Surrogate-model predictions

α-quartz SiO2, nitrogen in place of one oxygen atom paired with a zinc atom occupying a silicon site | ML-HSE06 | binding energy of the -3 complex: -1.99 eV